Surrogate-model predictions

## P6_3/mcm Nb5N6(0001) deposited on Pa-3 RuTe2(111)
ML-r2SCAN+rVV10 results
remark: this method failed a lab check: work of separation
work of separation: 2.2 J/m²

## Pm-3m TmTl(111) deposited on P6_3/mmc Mo2GaC(0001)
ML-r2SCAN+rVV10 results
work of separation: 3.2 J/m²